Estimated by a model fitted to DFT

Task: estimate the ML-r²SCAN+rVV10 result for I4/m Nb5Te4(100) on P-3m1 Sb2Te(0001).
Answer: ideal work of separation 0.2 J/m²

Task: estimate the ML-r²SCAN+rVV10 result for BiGaO3 (010) grown on AlGaN2 (100) [wurtzite (11-20)].
Answer: ideal work of separation 1.5 J/m²

Task: estimate the ML-r²SCAN+rVV10 result for TmIn3 (110) grown on CaTe (100) (remark: this method failed a lab check: work of separation).
Answer: ideal work of separation 0.7 J/m²

Task: estimate the ML-r²SCAN+rVV10 result for YB2 (11-20) grown on Sn2S3 (001) (remark: this method failed a lab check: work of separation).
Answer: ideal work of separation 1.8 J/m²

Task: estimate the ML-r²SCAN+rVV10 result for Nb2AlC (0001) grown on Bi2Se3 (0001) (remark: this method failed a lab check: work of separation).
Answer: ideal work of separation 3 J/m²

Task: estimate the ML-r²SCAN+rVV10 result for the ThO2 (110)–Pt (111) interface (remark: this method failed a lab check: a work of adhesion's change between two substrates).
Answer: ideal work of separation 1.3 J/m²

Q: What does ML-r²SCAN+rVV10 give for Be(0001) on Mo2B(101) (CuAl2 structure) (remark: this method has passed no lab check, and failed one on pairs that react)?
A: The ideal work of separation is 4.2 J/m².

Task: estimate the ML-r²SCAN+rVV10 result for CsPbCl3 (100) grown on ZnGa2O4 (100).
Answer: ideal work of separation 1.1 J/m²

Task: estimate the ML-r²SCAN+rVV10 result for HfO2 (001) (Pbca) grown on KCl (100).
Answer: ideal work of separation 0.6 J/m²

Q: What does ML-r²SCAN+rVV10 give for CoSn2 (101) grown on CaSe (100) (remark: this method failed a lab check: work of separation)?
A: The ideal work of separation is 0.4 J/m².

Q: What does ML-r²SCAN+rVV10 give for Ga (001) grown on BaO (100) (remark: this method failed a lab check: work of separation)?
A: The ideal work of separation is 0.8 J/m².

Task: estimate the ML-r²SCAN+rVV10 result for Pnma SrCaSn(001) on Pnma CaTiO3(010).
Answer: ideal work of separation 1.4 J/m²